Estimated by a model fitted to DFT

surrogate r2SCAN+rVV10 run on trigonal IrGe4(0001) covered by cubic TiW(100) [bcc (100)] finished: interface separation energy = 4.18 J/m²
surrogate r2SCAN+rVV10 run on cubic CuBr(110) covered by cubic HfRu(110) (remark: this method failed a lab check: work of separation) finished: interface separation energy = 1.88 J/m²
surrogate r2SCAN+rVV10 run on rhombohedral RbNdO2(0001) covered by cubic CoSi(111) (remark: this method failed a lab check: work of separation) finished: interface separation energy = 0.69 J/m²
surrogate r2SCAN+rVV10 run on cubic NbRuSb(110) covered by tetragonal RuO2(110) (remark: this method failed a lab check: work of separation) finished: interface separation energy = 2.72 J/m²
surrogate r2SCAN+rVV10 run on monoclinic LuTaO4(010) covered by monoclinic Hf2Te(100) (remark: this method failed a lab check: work of separation) finished: interface separation energy = 1.28 J/m²
surrogate r2SCAN+rVV10 run on cubic Rb2PtCl6(110) covered by cubic Mo3Si(110) (remark: this method failed a lab check: work of separation) finished: interface separation energy = 1.93 J/m²
surrogate r2SCAN+rVV10 run on hexagonal WB2(10-12) covered by cubic TmMg(110) finished: interface separation energy = 3.4 J/m²
surrogate r2SCAN+rVV10 run on Pm-3m ScAl3(111) on P-31c Ti3O(0001) finished: interface separation energy = 3.83 J/m²
surrogate r2SCAN+rVV10 run on R-3m Bi3Se4(0001) on Fd-3m LuIr2(100) finished: interface separation energy = 2.18 J/m²
surrogate r2SCAN+rVV10 run on cubic SrZrO3(100) covered by cubic TiRu(110) (remark: this method failed a lab check: work of separation) finished: interface separation energy = 2.29 J/m²
surrogate r2SCAN+rVV10 run on R-3m TlBiTe2(0001) on Cmc21 Rb2Se3(110) finished: interface separation energy = 0.4 J/m²
surrogate r2SCAN+rVV10 run on hexagonal Ti2AlC(0001) covered by orthorhombic HfTe5(010) finished: interface separation energy = 2.34 J/m²
surrogate r2SCAN+rVV10 run on trigonal SrMg2Sb2(0001) covered by rhombohedral RbHoS2(0001) finished: interface separation energy = 0.21 J/m²
surrogate r2SCAN+rVV10 run on hexagonal Ti(10-10) covered by orthorhombic Y3Ge4(001) finished: interface separation energy = 3 J/m²
surrogate r2SCAN+rVV10 run on tetragonal La2Pd2O5(110) covered by cubic ScRh3(111) (remark: this method failed a lab check: work of separation) finished: interface separation energy = 2.08 J/m²
surrogate r2SCAN+rVV10 run on tetragonal AlInAs2(112) [zincblende (110)] covered by tetragonal AlGaAs2(112) [zincblende (110)] finished: interface separation energy = 1.71 J/m²